Surrogate-model predictions

When P4mm BaTiO3(110) on Pnma Nd2S3(101) is calculated with ML-estimated r2SCAN+rVV10, the work per unit area to separate the interface into two free surfaces is 0.94 J/m². We ran ML-estimated r2SCAN+rVV10 on Ta(110)/Y2Si2O7(111) (remark: this method failed a lab check: a work of adhesion's change between two substrates) and found that its reversible work per unit area to separate the interface into two free surfaces is 1.44 J/m². We ran ML-estimated r2SCAN+rVV10 on TiSe(10-10) on top of TiSi2(001) (Cmcm) and found that its work per unit area to separate the interface into two free surfaces is 1.83 J/m². When P63/mmc Sr(0001) on I4/m Zr5Te4(100) is calculated with ML-estimated r2SCAN+rVV10, the work per unit area to separate the interface into two free surfaces is 0.71 J/m². We ran ML-estimated r2SCAN+rVV10 on Be(0001) on Ta-ended TaN(0001) (tungsten carbide structure) (remark: this method has passed no lab check, and failed one on pairs that react) and found that its reversible work per unit area to separate the interface into two free surfaces is 5 J/m². We ran ML-estimated r2SCAN+rVV10 on Ca2Si(100) on top of RuSi(100) and found that its work per unit area to separate the interface into two free surfaces is 2.24 J/m². We ran ML-estimated r2SCAN+rVV10 on MnTiO3(10-14) on top of MgTiO3(10-14) and found that its work per unit area to separate the interface into two free surfaces is 1.97 J/m². When NiGe(001) on top of CrO2(110) is calculated with ML-estimated r2SCAN+rVV10, the work per unit area to separate the interface into two free surfaces is 1.68 J/m².